Surrogate-model predictions

P6/mmm ThNi2(0001) on Fm-3m ZrO2(111) / ML-predicted r²SCAN+rVV10 (remark: this method failed a lab check: work of separation) / work of separation 1.56 J/m²
LaGa2(0001) [P6/mmm]/ScRh3(100) [Pm-3m] interface / ML-predicted r²SCAN+rVV10 / work of separation 3.94 J/m²
Ti2GaN(0001) [P6_3/mmc]/As2Te3(201) [C2/m] interface / ML-predicted r²SCAN+rVV10 (remark: this method failed a lab check: work of separation) / work of separation 3.35 J/m²
Nb4O5(100) [P4_2/nmc]/YGe3(010) [Cmcm] interface / ML-predicted r²SCAN+rVV10 / work of separation 2.54 J/m²
Hf3Ge(100) [P4_2/n]/Tm(10-10) [P6_3/mmc] interface / ML-predicted r²SCAN+rVV10 / work of separation 3.02 J/m²
Re(0001) [P6_3/mmc]/Sb2Te3(0001) [R-3m] interface / ML-predicted r²SCAN+rVV10 (remark: this method failed a lab check: work of separation) / work of separation 1.71 J/m²
Hf5Al3N(10-11) [P6_3/mcm]/CuAl2(101) [I4/mcm] interface / ML-predicted r²SCAN+rVV10 / work of separation 3.21 J/m²
TaS2(0001) [P6_3/mmc]/Hf3Ge2(110) [P4/mbm] interface / ML-predicted r²SCAN+rVV10 / work of separation 2 J/m²
Fd-3m TiW(100) [bcc (100)] on P42/mnm FeF2(101) / ML-predicted r²SCAN+rVV10 (remark: this method failed a lab check: work of separation) / work of separation 2.19 J/m²
Ir(110) [Fm-3m]/Ru2B3(10-10) [P6_3/mmc] interface / ML-predicted r²SCAN+rVV10 / work of separation 4.97 J/m²
Cu(001)/TiAl-terminated Ti3AlN(111) (antiperovskite structure) interface / ML-predicted r²SCAN+rVV10 (remark: this method has passed no lab check, and failed one on pairs that react) / work of separation 3.95 J/m²
ZrTe2(0001) [P-3m1]/Co2FeGa(100) [Fm-3m] interface / ML-predicted r²SCAN+rVV10 / work of separation 1.38 J/m²